## cubic potassium fluoride (100) on top of tetragonal magnesium fluoride (100)
ML-r2SCAN+rVV10 results
remark: this method failed a lab check
work of separation: 0.32 J/m²

## tetragonal iridium oxide (100) on top of cubic cadmium sulfide (110)
ML-r2SCAN+rVV10 results
remark: this method failed a lab check
work of separation: 1.32 J/m²

## orthorhombic MgTe2O5(110) on top of cubic cesium fluoride (100), coincidence cell 2
ML-r2SCAN+rVV10 results
remark: this method failed a lab check
work of separation: 0.42 J/m²

## cubic tantalum nitride (100) on top of cubic cesium bromide (110)
ML-r2SCAN+rVV10 results
remark: this method failed a lab check
work of separation: 0.48 J/m²

## tetragonal niobium arsenide (001) on top of monoclinic niobium diantimonide (10-1)
ML-r2SCAN+rVV10 results
remark: this method failed a lab check
work of separation: 2.77 J/m²

## I4/mcm TlInSe2(110) on Fd-3m Al(111)
ML-r2SCAN+rVV10 results
remark: this method failed a lab check
work of separation: 0.49 J/m²

## cubic yttrium dititanate (100) on top of triclinic magnesium pyrovanadate (001)
ML-r2SCAN+rVV10 results
remark: this method failed a lab check
work of separation: 1.22 J/m²

## cubic SrTl(100) on top of hexagonal molybdenum diselenide (0001)
ML-r2SCAN+rVV10 results
remark: this method failed a lab check
work of separation: 0.88 J/m²